Output of a DFT surrogate for real and hypothetical materials (not simulated directly)

With ML-r2SCAN+U, we obtain for the Ni–Ti antisite pair in nickel titanium oxide (Ni2TiO4) in Pnma, orthorhombic (charge: 0) a formation energy of a pair of neighbouring anti-site defects of 1.84 eV.
Calculations on a germanium vacancy in Li6Si3Ge2Te14As3 in P1, triclinic with ML-DD-RSH-CAM (remark: further charges may be stable) yield a (0/1-) thermodynamic transition level above the valence band edge of 0.83 eV.
With ML-HSE, we obtain for the sulfur self-interstitial in Ruddlesden-Popper Zr2Ba3S7 in I4/mmm, tetragonal (remark: further charges may be stable) a (1+/0) thermodynamic transition level above the valence band edge of 0.55 eV.
With ML-r²SCAN, we obtain for amorphous Se51Al49 oxide (remark: a learned potential made the glass) an εs of 7.33.
Calculations on a Zn0.875Mg0.125O/Mg0.1875Cd0.1875Zn0.625O heterostructure, strained to Cd0.25Zn0.75O (0001) with ML-HSE06+SOC (remark: this method failed a lab check) yield a band offset VBM(Mg0.125Zn0.875O) − VBM(Mg0.1875Cd0.1875Zn0.625O) of 0.02 eV.
Calculations on the (010) surface plane of titanium zinc carbide (Ti2ZnC) in Cmcm, orthorhombic with ML-r²SCAN yield a specific surface energy of 1.74 J m-2.
With ML-r2SCAN with HSE06 band edges, we obtain for Pt2Sn3 on 4H-SiC(0001) (remark: this method failed a lab check) a φBn of 1.56 eV.
With ML-HSE, we obtain for barium cerium iridium oxide (Ba2CeIrO6) in R-3, rhombohedral an estimated bandgap energy of 1.25 eV.
With ML-r²SCAN, we obtain for crystalline NiLaN2 on an amorphous ZrO2 substrate, with 4.5 interfacial O atoms per nm² (remark: a learned potential made the glass) a work of separation W_sep without relaxation of 3.38 J m-2.
Calculations on a La0.5Bi0.5Al0.75Sc0.25O3/Pb0.5Ba0.5HfO3 heterostructure, strained to CaZr0.5Ge0.5O3 (001) with an ML model of a dielectric-dependent hybrid+SOC (remark: this method failed a lab check) yield a band offset VBM(La0.5Bi0.5Al0.75Sc0.25O3) − VBM(Ba0.5Pb0.5HfO3) of -0.28 eV.
Calculations on CdTe (110) covered by ZrSi with ML-r²SCAN yield an interface energy of 0.73 J m-2.
With ML-r2SCAN+rVV10, we obtain for melt-quenched amorphous lanthanum silicon barium oxide (Si/(La+Si+Ba) = 0.14, Ba/(La+Si+Ba) = 0.03) (remark: a learned potential made the glass) an energy of formation from the elements of -3.61 eV per atom.
Calculations on the (123) surface plane of Sc5TiGa6 intermetallic in Immm, orthorhombic with ML-r²SCAN yield a specific surface energy of 1.28 J m-2.
Calculations on magnesium zinc phosphide (Mg3Zn2P2) in C2/m, monoclinic with ML-r²SCAN yield a modulus of elasticity in shear of 32.2 GPa.
Calculations on As2Te2S(001) surface in C2/m, monoclinic (from the bulk band edges) with ML-r2SCAN+rVV10 yield an ionization potential (IP) of 4.84 eV.
With ML-r2SCAN with HSE06's shift, we obtain for amorphous Si46Co33Na21 oxide (remark: a learned potential made the glass; this method failed a lab check) an estimated optical gap E_opt from Tauc extrapolation of 4.30 eV.
With ML-r²SCAN, we obtain for Zr3Nb on an amorphous HfSiO4 substrate (remark: a learned potential made the glass; this method failed a lab check) an effective work function of 3.95 eV.
With ML-r²SCAN, we obtain for YPrP2F16 in P21/m, monoclinic an effective mass of a hole (m*h) of 17.5 mₑ.
Calculations on cesium barium bromide (CsBa2Br5) in Cmmm, orthorhombic with ML-r2SCAN+rVV10 yield a ΔEf of -2.38 eV per atom.
Calculations on Ag6ZnGa8 in R-3 with ML-r²SCAN yield a modulus of elasticity in shear of 21.1 GPa.
With ML-r²SCAN, we obtain for crystalline Bi3Ir on amorphous ZrO2 (remark: a learned potential made the glass; this method failed a lab check) an effective work function of 4.29 eV.
Calculations on Co2Zn2Al intermetallic in I4/mmm, tetragonal with ML-r²SCAN yield a modulus of elasticity in shear of 77 GPa.
With ML-DD-RSH-CAM, we obtain for a manganese-for-magnesium substitution in magnesium lanthanum oxide (MgLa2O4) in P4122, tetragonal (remark: further charges may be stable) a (1+/0) thermodynamic transition level above the valence band edge of 3.23 eV.
With ML-r2SCAN+U and HSE06, we obtain for ScFeSb2O6 in R3, rhombohedral a high-frequency dielectric constant ε∞ of 4.70.
With ML-r²SCAN, we obtain for W2NiPt3 in Pmm2 a modulus of elasticity in shear of 138 GPa.
With ML-r²SCAN, we obtain for a-W–Co–Al–Si (38 at.% W, 30 at.% Co, 10 at.% Al and 22 at.% Si) (remark: a learned potential made the glass; the modulus is about 15% above a fully relaxed glass's) a Young's modulus E of 209 GPa.
With ML-r2SCANh, we obtain for strontium yttrium tantalum oxide (Sr2YTaO6) in P21/c, monoclinic a high-frequency dielectric constant ε∞ of 3.88.
With ML-r2SCAN+rVV10, we obtain for amorphous Nb38Fe28La19Pb15 oxide (remark: a learned potential made the glass) an energy of formation from the elements of -2.75 eV per atom.
With ML-r²SCAN, we obtain for crystalline Mo3Pt on an amorphous ZrO2 substrate (remark: a learned potential made the glass) a work of separation W_sep without relaxation of 2.97 J m-2.
Calculations on the ML PdSe2/Pd (111) interface with ML-r2SCAN+rVV10 with HSE06 band edges (remark: this method failed a lab check) yield a φBn of 1.03 eV.
With ML-r2SCAN and HSE06, we obtain for Cs2ZnTiO4 in I-4 a high-frequency dielectric constant ε∞ of 3.26.
With ML-r2SCAN+rVV10, we obtain for Mn2PdBi2 intermetallic in Cm, monoclinic a modulus of elasticity in shear of 20.4 GPa.